Formula, Theory, Remark, Effective work function [eV]
crystalline Ta3Ru on amorphous ZrO2, ML-r2SCAN, a learned potential made the glass; this method failed a lab check, 3.79
crystalline NbIr gate on amorphous ZrO₂, ML-r2SCAN, a learned potential made the glass; this method failed a lab check, 4.07
crystalline Tc₃Zr gate on amorphous HfSiO₄, ML-r2SCAN, a learned potential made the glass; this method failed a lab check, 4.23
"crystalline Ru₃Tc gate on amorphous ZrO₂, with 2 O/nm² at the interface", ML-r2SCAN, a learned potential made the glass; this method failed a lab check, 4.54
Ba₃Sr gate on amorphous Al₂O₃, ML-r2SCAN, a learned potential made the glass; this method failed a lab check, 3.28
Mn3In on amorphous Al2O3, ML-r2SCAN, a learned potential made the glass; this method failed a lab check, 4.23
crystalline MoZrC₂ gate on amorphous Al₂O₃, ML-r2SCAN, a learned potential made the glass; this method failed a lab check, 3.96
Sb3Y on amorphous HfSiO4, ML-r2SCAN, a learned potential made the glass; this method failed a lab check, 4.10
CuTa gate on amorphous HfO₂, ML-r2SCAN, a learned potential made the glass; this method failed a lab check, 3.87
crystalline HfMoC₂ gate on amorphous HfO₂, ML-r2SCAN, a learned potential made the glass; this method failed a lab check, 4.15
LuSc gate on amorphous SiO₂, ML-r2SCAN, a learned potential made the glass; this method failed a lab check, 3.29
Ru₃La gate on amorphous Al₂O₃, ML-r2SCAN, a learned potential made the glass; this method failed a lab check, 3.49
NbTa gate on amorphous SiO₂, ML-r2SCAN, a learned potential made the glass; this method failed a lab check, 3.97
NbHf gate on amorphous HfSiO₄, ML-r2SCAN, a learned potential made the glass; this method failed a lab check, 3.98
crystalline HfNbC₂ gate on amorphous HfO₂, ML-r2SCAN, a learned potential made the glass; this method failed a lab check, 4.02
"IrRu gate on amorphous HfO₂, with 7 O/nm² at the interface", ML-r2SCAN, a learned potential made the glass; this method failed a lab check, 5.71